Machine-learning estimates, not calculations

## cubic Ag2O(110) deposited on monoclinic TiS3(10-1)
ML-r2SCAN+rVV10 results
work of separation: 0.97 J/m²

## orthorhombic K2PtS2(011) deposited on tetragonal CuInSe2(110)
ML-r2SCAN+rVV10 results
work of separation: 0.49 J/m²

## rhombohedral CuRhO2(01-12) deposited on tetragonal ZnGeP2(110)
ML-r2SCAN+rVV10 results
work of separation: 1.43 J/m²

## Pm-3m NdHg(100) on I4/m Nb5Se4(110)
ML-r2SCAN+rVV10 results
work of separation: 1.74 J/m²

## CsCl-type NdHg(110) deposited on monoclinic Cu2GeS3(010)
ML-r2SCAN+rVV10 results
remark: this method failed a lab check: work of separation
work of separation: 1.92 J/m²

## hexagonal BaAg5(0001) deposited on cubic BaMoO3(111)
ML-r2SCAN+rVV10 results
work of separation: 2.06 J/m²

## Pnma Sb2Se3(101) on F-43m SiGe(110)
ML-r2SCAN+rVV10 results
work of separation: 0.82 J/m²

## orthorhombic Bi2SiO5(110) deposited on α-CdP2(100)
ML-r2SCAN+rVV10 results
work of separation: 0.82 J/m²

## P63/m Nb3S4(10-10) on Fm-3m InTe(100)
ML-r2SCAN+rVV10 results
work of separation: 1.28 J/m²

## Sn(100)/CaZrO3(001) stack
ML-r2SCAN+rVV10 results
remark: this method failed a lab check: a work of adhesion's change between two substrates
work of separation: 0.72 J/m²

## trigonal Pr2O2S(0001) deposited on cubic Na2Se(111)
ML-r2SCAN+rVV10 results
work of separation: 0.44 J/m²

## rhombohedral GaF3(10-14) deposited on perovskite KTaO3(110)
ML-r2SCAN+rVV10 results
work of separation: 1.5 J/m²

## rhombohedral TlSbTe2(10-14) deposited on tetragonal SnF4(001)
ML-r2SCAN+rVV10 results
work of separation: 0.26 J/m²

## tetragonal Ti5Se4(110) deposited on AlB2-type YbSi2(11-20)
ML-r2SCAN+rVV10 results
work of separation: 1.2 J/m²

## MAX-phase V2GaC(0001) deposited on rhombohedral RbTmO2(0001)
ML-r2SCAN+rVV10 results
remark: this method failed a lab check: work of separation
work of separation: 0.44 J/m²

## hexagonal Mo2GaC(0001) deposited on monoclinic TaSb2(001)
ML-r2SCAN+rVV10 results
work of separation: 4.45 J/m²

## cubic Ta3Al2C(100) deposited on Ruddlesden-Popper Ba2ZrS4(001)
ML-r2SCAN+rVV10 results
remark: this method failed a lab check: work of separation
work of separation: 1.8 J/m²

## Pnnm CuSe2(101) on Pnma ThS2(100)
ML-r2SCAN+rVV10 results
remark: this method failed a lab check: work of separation
work of separation: 0.29 J/m²

## α-Al(110) deposited on cubic Rb2S(110)
ML-r2SCAN+rVV10 results
remark: this method failed a lab check: work of separation
work of separation: 0.73 J/m²

## Pbcn W2C(111) on P4/mmm MnAl(201)
ML-r2SCAN+rVV10 results
work of separation: 3.98 J/m²

## monoclinic HfO2(10-1) deposited on cubic BAs(100)
ML-r2SCAN+rVV10 results
work of separation: 1.38 J/m²

## CsCl-type SmRh(111) deposited on trigonal Ti6O(0001)
ML-r2SCAN+rVV10 results
work of separation: 4.05 J/m²

## C15 NdMg2(111) deposited on 4H SiC(0001)B
ML-r2SCAN+rVV10 results
remark: this method failed a lab check: work of separation
work of separation: 4.02 J/m²

## tetragonal Ti5Te4(100) deposited on cubic ScPdSb(110)
ML-r2SCAN+rVV10 results
remark: this method failed a lab check: work of separation
work of separation: 1.12 J/m²